HgCdSi2As4 in P2221
functional: ML-G0W0 with spin-orbit coupling
predicted electronic band gap: 0.9 eV

LiCeOTe in P4/nmm, (110) face
functional: an ML model of the study of adsorption in HSE06+D4 (starting from r2SCAN's structures)
ΔE_N* (HSE06+D4): 0.7 eV

K$_5$Rb$_{10}$Er$_3$O$_{12}$ in P-31c, O diffusion via vacancies, ion charge: -2, path: the easiest
functional: ML-r2SCAN+U on a learned potential's paths
migration energy: 1.1 eV

C$_{16}$H$_{12}$CoO$_6$ in P2$_1$/c, (100) face
functional: ML-RPBE
OH adsorption energy (RPBE): 0.8 eV

CuYGe$_2$C$_4$ in I-4
functional: ML-r2SCAN+rVV10
K$_0$: 159 GPa

Sr2Fe4Cu2NiPt4 in Cm
functional: ML-DFT (r2SCAN)
intraband plasma frequency: 3.2 eV

tetragonal PdS (110)/cubic TbNiSb (110) interface
functional: ML-r2SCAN+rVV10 with HSE06 band edges
remark: 4f levels left out
valence band offset E$_v$(PdS) − E$_v$(TbNiSb): -0.8 eV

Cs$_3$CaNd$_3$Nb$_6$O$_{22}$ in I4
functional: ML-DFT (r2SCAN)
remark: 4f levels left out
predicted electronic band gap: 2.6 eV

Cs8Ba7Sn4P12 in P21
functional: ML-r2SCAN+rVV10
hole effective mass m$_h$*: 4 m0

amorphous lanthanum aluminum niobium oxide (Al/(La+Al+Nb) = 0.34, Nb/(La+Al+Nb) = 0.25)
functional: ML-r2SCAN with HSE06's shift
remark: a learned potential made the glass; this method failed a lab check
predicted optical band gap E$_g$ from the Tauc plot: 4.8 eV

K3Mn5Br8Cl5 in C2/c
functional: ML-r2SCAN+U+rVV10
K$_0$: 26 GPa

amorphous SiLaON (33.5 at.% Si, 4.6 at.% La, 38.4 at.% O and 23.6 at.% N)
functional: an ML model of a learned potential
mass density: 3.2 g/cm^3

Sr3U2VO9 in P-3m1
functional: ML-r2SCAN+U
CBM effective mass: 4 m0

LaNi$_3$ contact to Ge (001)
functional: ML-DFT (r2SCAN)
interfacial energy σ: -0.9 J/m²

P213 CoSi(110) on F-43m SiGe(110)
functional: ML-r2SCAN+rVV10 with HSE06 band edges
remark: this method failed a lab check
n-type Schottky barrier height: 0.8 eV

BaV$_2$O$_5$(OH) in Pm
functional: ML-r2SCAN+U
CBM effective mass: 5 m0

MgTa$_2$(P$_2$O$_7$)$_3$ in P2$_1$/c
functional: ML-DFT (r2SCAN)
ε(0): 8

NiAl (110)–ML BiOBr interface
functional: ML-r2SCAN+rVV10
unrelaxed work of separation W$_{sep}$: 0.3 J/m²

Ba$_2$SnZn in R3
functional: ML-DFT (r2SCAN)
ΔE$_f$: -0.5 eV per atom

Y3Cu4Pt4 in Immm, (114) surface
functional: ML-DFT (r2SCAN)
work function Φ: 3.8 eV

Th$_5$Au$_2$ in C2/c, (11-1) face
functional: ML-DFT (LDA)
work function Φ: 3.5 eV

Rb$_6$Sn$_{14}$Pb$_2$Cl$_4$O$_{33}$ in C2/c
functional: ML-r2SCAN+rVV10
predicted electronic band gap: 2.2 eV

Ca$_2$CrTiO$_6$ in P2$_1$/c
functional: ML-r2SCAN+U and HSE06
ε(0): 66

amorphous zirconium silicon yttrium oxide (Si/(Zr+Si+Y) = 0.23, Y/(Zr+Si+Y) = 0.18)
functional: ML-DFT (r2SCAN)
remark: a learned potential made the glass
total dielectric constant (electronic + ionic): 17

film of 3C-Ag (111) on cubic BaS (100)
functional: ML-r2SCAN+rVV10
remark: this method failed a lab check
work of interfacial separation: 0.7 J/m²

amorphous Ga–As–Se–S (22 at.% Ga, 7 at.% As, 46 at.% Se and 25 at.% S)
functional: an ML model of a learned potential
mass density: 3.9 g/cm^3

LiScSe$_2$ in P-3m1, $\mathrm{C_{Se}}$
functional: ML-hybrid DFT (HSE06)
remark: further charges may be stable
transition level ε(+/0) measured from the VBM: 0.4 eV

ordered In$_{0.5}$Al$_{0.5}$Sb in I-42d, (102) face, from the bulk band edges
functional: ML-DFT (r2SCAN)
ionization potential: 4.9 eV

Pb (001) on top of diamond-type C (111)
functional: ML-r2SCAN+rVV10 with HSE06 band edges
n-type Schottky barrier height: 3.8 eV

La6Ti2GeO15 in P1
functional: ML-DFT (r2SCAN)
direction-averaged coefficient of linear thermal expansion (CLTE) at 300 K: 9 ppm/K

Y0.5Bi0.5InO3/KTa0.25Sb0.75O3 on YScO3(001)
functional: an ML model of a dielectric-dependent hybrid with spin–orbit coupling
remark: this method failed a lab check
conduction band offset E$_c$(KTa$_{0.25}$Sb$_{0.75}$O$_3$) − E$_c$(Y$_{0.5}$Bi$_{0.5}$InO$_3$): -2.5 eV

Sc$_3$N in P6$_3$22
functional: ML-DFT (r2SCAN)
resistivity ρ at 300 K: 74 μΩ cm